ML estimates for real and hypothetical materials (not simulated directly)

We ran ML-r2SCAN meta-GGA on the O-terminated diamond (110)–ScRu interface and found that its interface energy is -3.6 J/m².
We ran ML-r2SCAN meta-GGA on Ca5Au3 on InAlAs2(001) and found that its interface energy is -1.0 J/m².